Neither calculated nor measured, every value below is a machine-learned model's estimate of what the named method would find. Some random noise has been added.

The ML-estimated HSE data give the pair binding energy (energy released on pairing) for neutral pair from neutral constituents for Na on Cu's site next to interstitial Sc in Cu2O (Pn-3m) as 1.5 eV.
For the Ag(111)/B-type pentoxide-type Ta2O5(100) junction incorporating 7.5 atoms/nm² of O (remark: not checked against measurements), the relaxed film-substrate work of separation at the ML-estimated r²SCAN level of theory is 0.5 J/m^2.
If ML-estimated r²SCAN is used for the Y3Ge5 (AlB2 type with ordered vacancies)/Si(111) heterointerface hosting one Ti atom in an interstitial position (remark: an idealized interface), the resulting segregation energy (final minus initial energy as the dopant leaves the semiconductor interior for the best interface site) is -0.5 eV.
If ML-estimated HSE is used for an In–S defect pair (In_Hf–S_O) in HfZrO4 (Pc, atomically ordered alloy), the resulting association energy (> 0 is attractive) for neutral pair from neutral constituents is 1.1 eV.
ML-estimated HSE | the phosphorus–hafnium complex (P_Si–Hf_i) in Si | binding energy Eb (neutral pair from neutral constituents, positive if bound) | about 0.88 eV
With exchange and correlation described by ML-estimated r2SCAN+rVV10, the work of adhesion (energy per area to part the interface into relaxed surfaces, leaving the impurity where the energy is lower) for the Rh(001)/monazite-type LaPO4(010) boundary decorated with S at a dose of 1.0e15 cm^-2 (remark: this method failed a lab check: a work of adhesion's change between two substrates) is 0.6 J/m^2.
When an interface holding 1.1e15 Cl atoms per square centimetre between NiAl(110) and FeB-type ZrSi(111) (remark: this method has passed no lab check, and failed one on pairs that react) is treated with ML-estimated r2SCAN+rVV10, the interfacial work of separation is 0.46 J/m^2.
The value we adopt for the ML-estimated r²SCAN interface segregation energy (lowest-energy interface site minus semiconductor bulk site) of C substituting for Ge at the junction of MgGa2 and Ge(100) (remark: an idealized interface) is -0.7 eV.
If you need the binding energy (positive if they attract) (between neutral defects) for Al on Si's site next to Pd on Ge's site in zinc-blende SiGe (F-43m, an ordered alloy), ML-estimated HSE gives 0.7 eV.
The value we adopt for the ML-estimated HSE binding energy (positive if they attract) (between neutral defects) of the complex formed by a substitutional Cd impurity at the Ge site and a substitutional In impurity at the Ge site (Cd_Ge–In_Ge) in tetragonal GeO2 is about -0.1 eV.
The short answer is that the ML-estimated HSE binding energy (positive if they attract) (between neutral defects) for Ga-site Si next to the Fe interstitial in beta-gallium oxide is -0.14 eV.
For an interface holding C impurities at 1.4e15 cm⁻² between Sn(100) and matlockite-type LaOBr(001) (remark: this method failed a lab check: a work of adhesion's change between two substrates), the interfacial work of separation at the ML-estimated r2SCAN+rVV10 level of theory is 0.3 J/m^2.
The ML-estimated r2SCAN+rVV10 value of the work of separation after relaxation for an overlayer of CoAl(110) on rock salt-type MgO(001) with 3.8e14 Cl atoms per square centimetre at the buried interface (remark: this method failed a lab check: a work of adhesion's change between two substrates) is 0.6 J/m^2.
